Here, Pd0.9In0.1 has an ML-estimated characteristic Debye temperature of 287 kelvin.
Tl2Pd2Sr sample notes — ML-estimated Debye temperature should be 154 K.
Fe2Co0.96Ni0.04Ge: ML-estimated Debye characteristic temperature = 410 kelvin
The ML-estimated Debye temperature of Nb4NiSn is 330 kelvins (room temperature).